Estimates for ideal, clean interfaces

P42/mmc PtS(101) on I-42m Zr3GeO8(001) by surrogate r2SCAN+rVV10 => work of separation 0.9 J m-2
Pm-3m Ti3AlC(100) on Pm-3n Mo3Si(100) by surrogate r2SCAN+rVV10 => work of separation 3.86 J m-2
SrZn2As2(10-11) on top of cubic CsPbBr3(100) by surrogate r2SCAN+rVV10 => work of separation 0.57 J m-2
VFeSb(110) on top of TiCoSb(100) by surrogate r2SCAN+rVV10 => work of separation 2.71 J m-2
RbBr(110) on top of Sc2O3(110) by surrogate r2SCAN+rVV10 => work of separation 0.54 J m-2
P4/mmm CoPt(101) on I-42m Cu2ZnSiTe4(110) by surrogate r2SCAN+rVV10 (remark: this method failed a lab check: work of separation) => work of separation 1.52 J m-2
BaAg5(11-21) on top of Ni2Ge(100) by surrogate r2SCAN+rVV10 => work of separation 2 J m-2
FeSn(0001) on top of Sn(110) by surrogate r2SCAN+rVV10 => work of separation 2.29 J m-2